Neural-network predictions for possibly hypothetical materials.

## CsLaOSe (P-4n2)
ML-r2SCAN shifted to the HSE06 gap results
index of refraction at 589 nm for light polarized perpendicular to the c-axis: 2.11

## Mg2B21Sb3H20Br4O8 (I4122)
ML-r2SCAN+rVV10 shifted to the HSE06 gap results
index of refraction at 589 nm for light polarized perpendicular to the c-axis: 1.91

## RbBe2GaF8 (R-3m)
ML-r2SCAN shifted to the HSE06 gap results
index of refraction at 589 nm for light polarized perpendicular to the c-axis: 1.36

## Rb2MgNiF6 (P4/mmm)
ML-r2SCAN+U shifted to the HSE06 gap results
index of refraction at 589 nm for light polarized perpendicular to the c-axis: 1.50

## Cs2RbTlGa4I16 (R-3)
ML-r2SCAN shifted to the HSE06 gap + SOC results
index of refraction at 589 nm for light polarized perpendicular to the c-axis: 2.15

## K2CaNb2O7 (I4/mmm)
ML-r2SCAN shifted to the HSE06 gap results
index of refraction at 589 nm for light polarized perpendicular to the c-axis: 2.05

## NaGdSe2 (R-3m)
ML-r2SCAN shifted to the HSE06 gap results
index of refraction at 589 nm for light polarized perpendicular to the c-axis: 2.61

## Cs2CuCdCl6 (I4/m)
ML-r2SCAN+rVV10 shifted to the HSE06 gap results
index of refraction at 589 nm for light polarized perpendicular to the c-axis: 2.00